Compound; Space group; Theory; Remark; Highest zone-center phonon [cm-1]
BaO3Tc; #221; ML-DFT (r2SCAN); without LO-TO splitting; 576